ML-r2SCAN+U gives W2GaCr2BaO12 [Pmmm, no. 47] a stiffness coefficient c33 of 243 GPa.
ML-r²SCAN gives Sc2GaSn [Amm2] a stiffness coefficient c33 of 165 GPa.
ML-r²SCAN gives the Gd-Ni-Au-Al compound GdNiAuAl [P-3m1, no. 164] a stiffness coefficient c33 of 142 GPa.
ML-r²SCAN gives Bi6As2P3Se [C2/m, no. 12] a stiffness coefficient c33 of 81 GPa.
ML-r²SCAN predicts that AsMgO3 [R-3, no. 148] has a stiffness coefficient c33 of 123 GPa.
ML-r²SCAN gives Ba5Ag4 [C2/m] a stiffness coefficient c33 of 30 GPa.
ML-r²SCAN gives scandium manganese germanide (Sc2MnGe2) [C2/m, no. 12] a stiffness coefficient c33 of 189 GPa.
ML-r²SCAN predicts that titanium telluride (Ti3Te4) [R-3, no. 148] has a stiffness coefficient c33 of 94 GPa.
ML-r²SCAN predicts that AlGaTeSe [P6_3mc, no. 186] has a stiffness coefficient c33 of 24 GPa.
ML-r²SCAN predicts that the Lu-Au-Rh compound Lu4Au3Rh [Pmmm, no. 47] has a stiffness coefficient c33 of 161 GPa.
ML-r²SCAN predicts that the Ca-Mg-In compound Ca4MgIn3 [P4/mmm, no. 123] has a stiffness coefficient c33 of 48 GPa.
ML-r²SCAN predicts that Sr2Pd4Zn5 [Pnma] has a stiffness coefficient c33 of 123 GPa.
ML-r²SCAN gives Ba4AgSn6Pd8Au [P-4m2] a stiffness coefficient c33 of 98 GPa.
ML-r²SCAN gives CaY2Mg4Ga2 [C2/m] a stiffness coefficient c33 of 81 GPa.
ML-r²SCAN predicts that stannite SnCoAg2S4 has a stiffness coefficient c33 of 81 GPa.
ML-r2SCAN+rVV10 gives Re2Rb4Br9Cl3 [P321, no. 150] a stiffness coefficient c33 of 26 GPa.
ML-r2SCAN+rVV10 gives calcium bismuth phosphide (Ca5BiP2) [I4/mcm, no. 140] a stiffness coefficient c33 of 75 GPa.
ML-r²SCAN predicts that the Zn-Cd-In compound Zn3CdIn8 [P-62m, no. 189] has a stiffness coefficient c33 of 62 GPa.
ML-r2SCAN+rVV10 predicts that Pd2Bi6Ag2Pr3Li3 [P4, no. 75] has a stiffness coefficient c33 of 92 GPa.
ML-r²SCAN gives the La-Cu-In-Ga compound La2Cu3InGa4 [P-4m2, no. 115] a stiffness coefficient c33 of 130 GPa.
ML-r²SCAN gives the Y-Zr-Zn-Ga compound Y2Zr2Zn3Ga11 [P4/mmm, no. 123] a stiffness coefficient c33 of 151 GPa.
ML-r2SCAN+rVV10 gives Sn2BF7 [Pnma, no. 62] a stiffness coefficient c33 of 27 GPa.
ML-r²SCAN predicts that Sr2InPaO6 [C2/m] has a stiffness coefficient c33 of 223 GPa.
ML-r2SCAN+U predicts that barium cobalt rhodium oxide (Ba6Co3RhO12) [P-1, no. 2] has a stiffness coefficient c33 of 156 GPa.
ML-r2SCAN+rVV10 predicts that Pd18Be14N4O4Te2 [P-1, no. 2] has a stiffness coefficient c33 of 174 GPa.
ML-r2SCAN+rVV10 predicts that the Ca-Rh-Bi compound CaRhBi2 [P4/nmm, no. 129] has a stiffness coefficient c33 of 72 GPa.
ML-r2SCAN+rVV10 gives TiSe2S6 [Fdd2] a stiffness coefficient c33 of 39 GPa.
ML-r²SCAN gives the La-Y-Sc compound LaY2Sc6 [P6/mmm, no. 191] a stiffness coefficient c33 of 81 GPa.
ML-r²SCAN predicts that the Ir-Pt compound Ir6Pt [C2/m, no. 12] has a stiffness coefficient c33 of 604 GPa.
ML-r2SCAN+U gives magnesium nickel fluoride (MgNi2F6) [P4_2/mnm, no. 136] a stiffness coefficient c33 of 241 GPa.
ML-r2SCAN+rVV10 predicts that LaBS3 [C2/m, no. 12] has a stiffness coefficient c33 of 97 GPa.
ML-r²SCAN gives the Sc-Cu-In compound Sc5CuIn3 [P6_3/mcm, no. 193] a stiffness coefficient c33 of 122 GPa.